Learned estimates of DFT results for materials that may not exist:

compound; symmetry; method; result
Mn3WO7; C2221; ML-r2SCAN+U and HSE06; elastic constant (C11) 221 GPa
LiAu2In2; No. 139; ML-r2SCAN; cohesive energy 3.00 eV/atom
R-3m Sb(0001)/C2/m NbSb2(001) junction, coincidence cell 4; -; ML-r2SCAN+rVV10; contact potential 0.58 eV
Ca5CuRu4; No. 123; ML-r2SCAN; reflectance (650 nm) 60.7 %